{"formula": "Ti4Al8Cu3AuO20", "sg": "P4mm", "xc": "ML-r²SCAN+rVV10", "magnetic moment [μB per atom]": 0.00}
{"formula": "NaPb2NpO6", "sg": "P21/c, #14", "case": "Vac_Np, growth conditions most conducive to defect formation", "xc": "ML-r²SCAN with HSE06 band edges", "remark": "further charges may be stable", "formation energy with Fermi level at valence band top (charge +2) [eV]": 4.5}